These calculated values have been blurred a little, so none is exact.

With approximate HSE06 + SOC, the segregation energy from the bulk for Al for Ge in plane 4 (site 4, with 2 Ge and 2 Si as neighbours) at a contact of amorphous Ti0.62(Si,Ge)0.38 on Si0.5Ge0.5, sample 2 is -0.56 eV.
For a-Ti0.50Si0.50/Si interface model 5 with B_Si in plane 5 (site 1, 4 Si in the first shell), we find the approximate r²SCAN (VASP, relaxed, cells: 2) segregation energy from the bulk to be -0.86 eV.
We report the approximate HSE06 (VASP, unrelaxed, k points: 2, spin: True) segregation energy from the bulk for P substituting for Si in atomic plane 1 of the interface between amorphous Ti0.33(Si,Ge)0.67 and Si0.5Ge0.5 (site 1, coordinated by 2 Ge and 2 Si, sample 2) as about -1.00 eV.
Checked the approximate r²SCAN (VASP, relaxed) segregation energy from the bulk for S-doped a-Ti0.50Si0.50/Si contact sample 11 (dopant on Si site 1, layer 2, coordination: 1 Ti + 4 Si) and got about -1.2 eV.
The segregation energy from the bulk obtained with approximate HSE06 + SOC for a-Ti0.33Si0.67/Si interface model 3 with As_Si in plane 1 (site 1, 4 Si in the first shell) is about -0.78 eV.
Property: segregation energy from the bulk; system: Sn for Si in plane 4 (site 1, with 4 Si as neighbours) at a contact of amorphous Mo0.33Si0.67 on Si, sample 3; approximate r²SCAN (VASP, relaxed, k points: 4, spin orbit: False) value: about 0.4 eV.
In the approximate r²SCAN (Ansatz, on VASP's structure) description of P substituting for Ge in plane 5 (site 3, 3 Ge and 1 Si neighbors) at the a-Ti0.50(Si,Ge)0.50/Si0.5Ge0.5 interface, sample 9, the segregation energy from the bulk is about -0.09 eV.
